{"compound": "orthorhombic Pt1 Ru2", "space_group": "Pnma", "method": "ML-r²SCAN", "net moment [μB per atom]": 0.00}
{"compound": "Li9Cd11Si2As10P3", "space_group": "C222", "method": "ML-r²SCAN", "net moment [μB per atom]": 0.00}
{"compound": "monoclinic Cu1 Pd5 Pt2 Si8 Sr2", "space_group": "C2", "method": "ML-r²SCAN", "net moment [μB per atom]": 0.00}
{"compound": "Na2ZrSnS4", "space_group": "P2/c", "method": "ML-r²SCAN+rVV10", "net moment [μB per atom]": 0.00}
{"compound": "orthorhombic Al1 Co1 Fe14 Ge4", "space_group": "Pmmn", "method": "ML-r²SCAN", "net moment [μB per atom]": 1.90}
{"compound": "orthorhombic Fe2 Pd3 Y1", "space_group": "Imma", "method": "ML-r²SCAN+rVV10", "net moment [μB per atom]": 0.86}
{"compound": "tetragonal F4 Lu1 Rb1", "space_group": "I4_1/a", "method": "ML-r²SCAN", "net moment [μB per atom]": 0.00}
{"compound": "NbInCa", "space_group": "P21/m", "method": "ML-r²SCAN", "net moment [μB per atom]": 0.00}
{"compound": "monoclinic Cr1 Fe1 Na1 O6 Sm1", "space_group": "P2_1", "method": "ML-r²SCAN+U", "remark": "4f moments left out", "net moment [μB per atom]": 0.05}
{"compound": "Cd7Ca15Ga2Te24", "space_group": "P1", "method": "ML-HSEsol", "net moment [μB per atom]": 0.00}
{"compound": "tetragonal Ge3 Hg2 S5", "space_group": "I-4m2", "method": "ML-r²SCAN+rVV10", "net moment [μB per atom]": 0.00}
{"compound": "hexagonal In1 Sc2 Se1", "space_group": "P6_3/mmc", "method": "ML-r²SCAN+rVV10", "net moment [μB per atom]": 0.00}
{"compound": "tetragonal Mn2 Se7 Sn3", "space_group": "I4/mmm", "method": "ML-r²SCAN", "net moment [μB per atom]": 0.19}
{"compound": "Ba6RhGeB", "space_group": "C2", "method": "ML-r²SCAN", "net moment [μB per atom]": 0.03}
{"compound": "orthorhombic Co2 Cu3 Fe3 Ni3 O12 Zn1", "space_group": "Pmm2", "method": "ML-r²SCAN+U", "net moment [μB per atom]": 0.00}
{"compound": "KTh2Tl3Te6", "space_group": "R-3c", "method": "ML-r²SCAN", "net moment [μB per atom]": 0.00}